These calculated values have been blurred a little, so none is exact

approximate r2SCAN meta-GGA predicts that Ta interstitial migration in zinc-blende ZnTe (2+ charge state, unpaired electrons: 3) (remark: The search reached its limit of time before it had tried every likely hop, so a lower path is likelier than usual; If the spin changes on the way, to 1 unpaired electrons, the barrier in r2SCAN could be as low as 1.74 eV) has a three-dimensional migration energy of 1.55 eV.

approximate r2SCAN meta-GGA gives C interstitial migration in hcp Ru a migration barrier along [0 0 1] of 1.18 eV.

approximate r2SCAN meta-GGA predicts that Au interstitial migration in bixbyite Y2O3 (1- charge state) has a three-dimensional migration energy of 1.74 eV.

approximate r2SCAN meta-GGA predicts that Br interstitial migration in 3C-SiC (1- charge state) (remark: The final single points moved r2SCAN's barrier by -0.14 eV, so it depends on the k-points, or on which electronic state a run finds) has a three-dimensional migration energy of 1.03 eV.

approximate r2SCAN meta-GGA predicts that Al interstitial migration in rutile SnO2 (3+ charge state) has a migration barrier along [0 0 1] of 0.24 eV.

approximate r2SCAN meta-GGA predicts that Cr interstitial migration in zinc-blende GaSb (1+ charge state, unpaired electrons: 5) has a three-dimensional migration energy of 0.07 eV.

approximate r2SCAN meta-GGA predicts that La migration by the vacancy mechanism in BN (F-43m) (zinc-blende, on B's site, paired with a vacancy of B, charge -3) has a three-dimensional migration energy of 4.87 eV.

approximate r2SCAN meta-GGA gives Br interstitial migration in corundum Al2O3 (1+ charge state) a three-dimensional migration energy of 1.39 eV.

approximate r2SCAN meta-GGA gives migration of the S_O–V_O pair in zircon-type ZrSiO4 (2+ charge state) a three-dimensional migration energy of 2.81 eV.

approximate r2SCAN meta-GGA gives migration of the In_Ni–V_Ni pair in fcc Ni a three-dimensional migration energy of 1.58 eV.

approximate HSE06 hybrid DFT gives Ge interstitial migration in fluorite-type CaF2 (neutral charge state) a three-dimensional migration energy of 0.95 eV.

approximate r2SCAN meta-GGA predicts that S interstitial migration in zinc-blende InP (neutral charge state) has a three-dimensional migration energy of 0.54 eV.

approximate r2SCAN meta-GGA predicts that migration of the Cl_O–V_O pair in zircon-type HfSiO4 (1+ charge state) (remark: At the highest saddle the closed shell isn't the lowest electronic state) has a three-dimensional migration energy of 4.3 eV.

approximate r2SCAN meta-GGA gives Ag interstitial migration in orthorhombic YF3 (1+ charge state) a migration barrier along [0 1 0] of 0.72 eV.

approximate r2SCAN meta-GGA gives P interstitial migration in diamond-cubic Ge (1+ charge state) a three-dimensional migration energy of 0.49 eV.

approximate r2SCAN meta-GGA gives migration of the F_N–V_N pair in wurtzite GaN (3+ charge state) (remark: The guest and the vacancy have formal charges of one sign, so they may repel, and be kept together only by the definition) a migration energy for two-dimensional diffusion in the (0 0 1) plane of 3.45 eV.